* orthorhombic CaSb₂C₆ (space group Fmm2): ML-r2SCAN transverse sound velocity 3.20 km/s
* Zn(0001) on top of Ni₂Si(101): ML-r²SCAN+rVV10 vertical distance across the interface 1.76 Å
* trigonal AgScP₂Se₆ (space group P3̄1c), H_{Se} center: ML-r²SCAN+rVV10 with HSE06 band edges (remark: further charges may be stable) (0/-1) acceptor level below the conduction band 1.63 eV
* cubic Na₂PdO₂ (sodium palladium oxide) (space group P23): ML-r2SCAN lattice vibrational free energy at 200 K 38.4 meV per atom
* rhombohedral Na₆WO₆ (sodium tungsten oxide) (space group R3̄): ML-r2SCAN m_h* (DOS) 24.7 m₀
* tetragonal intermetallic Ca₄LaIr (space group I4/m): ML-r2SCAN interband contribution to ε_2 at 1.25 eV 20.9
* CaAg2ZnIn (space group Imm2): ML-r2SCAN interband contribution to ε_2 at 1 eV 29.8
* Ir3MnO8 (space group P63mc): ML-r2SCAN transverse sound velocity 2.79 km/s
* monoclinic Y₂Te₃ (yttrium telluride) (space group C2/m): ML-r2SCAN r2SCAN band gap without spin-orbit coupling 0.79 eV
* triclinic Zr₃Nb₂WC₆ (zirconium niobium tungsten carbide) (space group P1): ML-r2SCAN K 271 GPa
* CdZnIn2Cl6 (space group R-3): ML-r²SCAN+U+rVV10 shifted to the HSE06 gap predicted onset–gap separation (E_onset − E_gap) 0.212 eV
* monoclinic Rb₂SrTa₄Ge₂O₁₄ (space group C2/m): ML-r2SCAN m_h* (DOS) 4.0 m₀
* Ti4AgB3 (space group P63/mmc): ML-r2SCAN DOS at E_F 0.520 per eV per atom
* monoclinic ScZrCuSi₂ (scandium zirconium copper silicide) (space group C2/m): ML-r2SCAN Fermi-level density of states 0.493 per eV per atom
* film of CsCl-type NdZn(100) on cubic SiGe(110): ML-r²SCAN+rVV10 with HSE06 band edges (remark: this method failed a lab check; 4f levels left out) Schottky barrier height for holes 0.33 eV
* rhombohedral Mg₄Cd₈Po₉Se₃ (space group R3m): ML-r²SCAN+rVV10 and r²SCAN vibrational frequency with the highest IR intensity 220 cm^-1